## ZrGe2 (space group I41/amd), (116) face
ML-BEEF-vdW, on RPBE's structures results
adsorption energy of OOH by BEEF-vdW: 1.9 eV

## ThCu4Au (space group F-43m), (111) face
an ML model of the study of adsorption in HSE06 (starting from r2SCAN's structures) results
adsorption energy of S by HSE06: -2.2 eV

## CsNpBS4 (space group P21/m), (10-1) surface
ML-DFT-r2SCAN results
adsorption energy of H by r2SCAN: 0.5 eV

## Sb5Te4 (space group P-3m1), (01-11) face
ML-DFT-r2SCAN results
adsorption energy of H by r2SCAN: 0.1 eV

## Nd3NiO (space group Cmcm), (010) face
ML-RPBE results
adsorption energy of N by RPBE: -1.5 eV

## BaLaBeO3F (space group C2/m), (201) face
an ML model of the study of adsorption in HSE06 (starting from r2SCAN+rVV10's structures) results
adsorption energy of H by HSE06: 0.8 eV

## CaZnAl (space group C2/m), (100) surface
ML-RPBE results
adsorption energy of H by RPBE: -0.3 eV

## CuIn2S4 (space group Fd-3m), (110) face
an ML model of the study of adsorption in HSE06 (starting from r2SCAN's structures) results
adsorption energy of CO by HSE06: -0.6 eV

## PtGa (space group P63/mmc), (10-10) face
ML-RPBE results
adsorption energy of CO by RPBE: -0.4 eV

## MnFeNi14 (space group Amm2), (113) face
ML-RPBE results
adsorption energy of N by RPBE: -0.1 eV

## ZrSb (space group Fm-3m), (111) face
ML-RPBE results
adsorption energy of CO by RPBE: -1.7 eV

## Ta3VSe16 (space group P4/mcc), (110) surface
an ML model of the study of adsorption in HSE06+D4 (starting from r2SCAN's structures) results
adsorption energy of OH by HSE06+D4: 0.7 eV

## Nb3AsTe3 (space group P63/m), (10-10) surface
ML-RPBE results
adsorption energy of Cl by RPBE: -1.7 eV

## Y2Ir2Cu (space group Immm), (001) face
ML-RPBE results
adsorption energy of O by RPBE: -1.6 eV

## Tl4PaS4 (space group C2/m), (131) surface
an ML model of the study of adsorption in HSE06 (starting from r2SCAN's structures) results
adsorption energy of OH by HSE06: -0.7 eV

## melilite-type Ba2MnSi2O7, (301) face
an ML model of the study of adsorption in HSE06+D4 (starting from r2SCAN's structures) results
adsorption energy of CO by HSE06+D4: -0.5 eV

## LaPd6Si4 (space group P-6m2), (10-10) face
an ML model of the study of adsorption in HSE06 (starting from r2SCAN's structures) results
adsorption energy of H by HSE06: -0.6 eV

## Pt5GaP (space group P4/mmm), (105) face
an ML model of the study of adsorption in HSE06 (starting from r2SCAN's structures) results
adsorption energy of CO by HSE06: -1.8 eV

## CaSe2 (space group Pa-3), (100) face
ML-DFT-r2SCAN results
adsorption energy of OH by r2SCAN: 0.2 eV

## Ta5Se8 (space group C2/m), (001) face
ML-RPBE results
adsorption energy of OH by RPBE: -0.9 eV

## HfZr6Zn (space group Pm-3), (111) face
ML-DFT-r2SCAN results
adsorption energy of S by r2SCAN: -3.9 eV

## AgRuF7 (space group P21/c), (100) face
an ML model of the study of adsorption in HSE06 (starting from r2SCAN+rVV10's structures) results
adsorption energy of C by HSE06: 4.3 eV

## Th2Pt2Ga (space group P4/mbm), (310) surface
ML-DFT-r2SCAN results
adsorption energy of Cl by r2SCAN: -2.6 eV

## CoNiPd4 (space group Cmmm), (151) face
an ML model of the study of adsorption in HSE06 (starting from r2SCAN's structures) results
adsorption energy of OH by HSE06: 0.1 eV